# Learned estimates of DFT results for known or invented materials (not calculations)

Compound	Space group	Functional	Remark	Result
Rb₂Co₃V₂O₈(OH)₂	C2/m	ML-r²SCAN+U	-	log moment slope with log volume 0.02
HfNb₂Ni₉	I4/mmm	ML-DFT (r2SCAN)	-	predicted band gap with spin-orbit coupling 0.00 eV
TlIF₂	R3̄m	ML-DFT (r2SCAN)	-	predicted least direct gap with spin-orbit coupling 1.56 eV
BaSrCu₂O₂	P3̄m1	ML-r²SCAN+rVV10	-	Young's modulus 87 GPa
NaVMoO6	Cm	ML-DFT (r2SCAN)	-	Poisson ratio 0.283
Li₄Ba₂SrAs₄	Immm	ML-r²SCAN+rVV10	-	magnetic moment 0.000 μB/atom
Au₄Ni₃Cu₂	C2/m	ML-DFT (r2SCAN)	-	lowest plasmon 16.6 eV
RuTe₂	C2	ML-r²SCAN+rVV10	-	resistivity times mean free path along worst axis 332 ×10⁻¹⁶ Ω m²
hexagonal YSi₂(112̄0)/fcc Cu(111) interface	-	ML-r²SCAN+rVV10	-	shortest distance across 2.28 Å
SrMg9Ir2	I41/amd	ML-DFT (r2SCAN)	-	resistivity times mean free path along worst axis 26.5 ×10⁻¹⁶ Ω m²
Na₃PbO₂	P4₂/mnm	ML-DFT (r2SCAN)	-	electron polaron mass 1.67 m_e
Zr₃CoRh₂Al₃	P6̄2m	ML-DFT (r2SCAN)	-	log moment slope with log volume 4.58
amorphous Hf77Ti15La8 oxynitride with 25% N	-	ML-r²SCAN+rVV10	a learned potential made the glass	mean bond length 2.143 Å
C5H9Br3O2	P21/m	ML-DFT (r2SCAN)	-	vibrational free energy (298 K) 169 meV/atom
RhTi₃La₆	R3̄	ML-DFT (r2SCAN)	-	interband ε2 (3 eV) 12.2
EuMg₃Sb₁₂	Cmcm	ML-r²SCAN+rVV10	-	reflectance (dip in reflectance) 57.2 %